Estimated by a model fitted to DFT

ML-estimated r2SCAN gives Nb_i migration in GeO2 in P42/mnm (rutile, +4 charge state) a migration barrier of 1.56 eV.
ML-estimated r2SCAN gives C_i migration in ZrO2 in P42/nmc (tetragonal, +4 charge state) a migration barrier of 1.43 eV.
surrogate r2SCAN gives Ru_i migration in Si2N2O in Cmc21 (orthorhombic, neutral) a migration barrier of 0.77 eV.
surrogate r2SCAN gives diffusion of Ga-site Ca via Ga vacancies in GaSb in F-43m (zinc-blende, -2 charge state) a migration barrier of 1.92 eV.
surrogate r2SCAN gives Ti migration by the interstitial mechanism in SiC in F-43m (3C, charge 0) a migration barrier of 2.18 eV.
estimated r2SCAN gives Br migration by the vacancy mechanism in ZnTe in F-43m (zinc-blende, on Te's site, paired with a vacancy of Te, charge +1) a migration barrier of 1.9 eV.
ML-estimated HSE06 predicts that Br_i migration in YOF in R-3m (rhombohedral, +1 charge state) has a migration barrier of 1.4 eV.
estimated r2SCAN gives interstitial vanadium diffusion in BAs in F-43m (zinc-blende, +2 charge state) a migration barrier of 2.73 eV.
ML-predicted r2SCAN predicts that Ge_i migration in TiO2 in I41/amd (anatase, +2 charge state) has a migration barrier of 1.09 eV.
ML-estimated HSE06 predicts that Se migration by the vacancy mechanism in BN in P63/mmc (hexagonal, on N's site, paired with a vacancy of N, charge +2) has a migration barrier of 5.88 eV.
ML-r2SCAN gives Sr migration by the vacancy mechanism in InP in F-43m (zinc-blende, on In's site, paired with a vacancy of In, charge -4) a migration barrier of 1.93 eV.
ML-predicted r2SCAN gives Ga_i migration in SiO2 in P3221 (α-quartz, +3 charge state) a migration barrier of 0.18 eV.
ML-predicted HSE06 predicts that Ba migration by the vacancy mechanism in BeO in P63mc (wurtzite, on Be's site, paired with a vacancy of Be, charge -2) has a migration barrier of 2.63 eV.
ML-predicted HSE06 gives Fe migration by the interstitial mechanism in LaAlO3 in R-3c (rhombohedral, charge +1) a migration barrier of 1.84 eV.
estimated HSE06 predicts that Ti migration by the interstitial mechanism in MgO in Fm-3m (rock-salt, charge +3) has a migration barrier of 1.82 eV.
surrogate HSE06 predicts that Ti migration by the interstitial mechanism in WSe2 in P63/mmc (bulk 2H, charge +2) has a migration barrier of 1.5 eV.
estimated r2SCAN predicts that diffusion of In-site Nb via In vacancies in In2O3 in Ia-3 (bixbyite, -1 charge state) has a migration barrier of 3.03 eV.
surrogate r2SCAN predicts that Mn migration by the interstitial mechanism in InGaZnO4 in P2/m (ordered crystalline, charge +4) has a migration barrier of 1.47 eV.
ML-estimated r2SCAN predicts that Mo migration by the interstitial mechanism in Ga2O3 in C2/m (β-phase, charge +6) has a migration barrier of 1.68 eV.
ML-estimated r2SCAN predicts that diffusion of Te-site S via Te vacancies in CdTe in F-43m (zinc-blende, +2 charge state) has a migration barrier of 1.14 eV.
ML-estimated r2SCAN predicts that Ar_i migration in HfSiO4 in I41/amd (zircon-type, -2 charge state) has a migration barrier of 0.62 eV.
ML-predicted HSE06 gives Nb_i migration in C in Fd-3m (diamond-cubic, +2 charge state) a migration barrier of 2.54 eV.
ML-estimated r2SCAN predicts that Mn migration by the interstitial mechanism in Al2O3 in R-3c (corundum, charge +4) has a migration barrier of 3.67 eV.
ML-estimated r2SCAN predicts that In_i migration in LiTaO3 in R3c (rhombohedral, +1 charge state) has a migration barrier of 1.14 eV.